Machine-learning estimates, not calculations

ML-estimated HSE06 gives substitutional fluorine on the oxygen sublattice paired with yttrium on the beryllium site in wurtzite BeO an association energy for F_O(+1) + Y_Be(+1) → F_O–Y_Be(+2) of -0.35 eV.
ML-predicted HSE06 predicts that Nb at a site normally held by Si and O at a site normally held by Si side by side in α-quartz SiO2 has a fixed-charge binding energy (q = +1) of 1.06 eV.
surrogate HSE06 gives a vacancy left by a missing O atom adjacent to the F interstitial in cuprite Cu2O a binding energy evaluated at mid-gap of 0.61 eV.
ML-HSE06 gives an extra Cu atom between lattice sites next to S on the O sublattice in MgO (Fm-3m) a binding energy of the complex formed via S_O(+1) + Cu_i(+2) → S_O–Cu_i(+3) of 0.22 eV.
surrogate HSE06 gives the Hf_Ga-Be_i pair in wurtzite GaN (P63mc) a binding energy, neutral complex from neutral partners of -0.18 eV.
ML-predicted HSE06 predicts that B at a Ga site paired with a N_i interstitial in zinc-blende GaAs (F-43m) has a binding energy (positive if they attract) (between neutral defects) of 0.66 eV.
ML-predicted HSE06 predicts that Na on Si's site next to interstitial H in beta-Si3N4 has a complex binding energy, Na_Si(-3) + H_i(+1) → Na_Si–H_i(-2) of 3.24 eV.
ML-HSE06 gives interstitial Cu paired with an interstitial Li atom at nearest-neighbour distance in 4H-SiC (P63mc) a binding energy (positive if they attract) (between neutral defects) of 1.8 eV.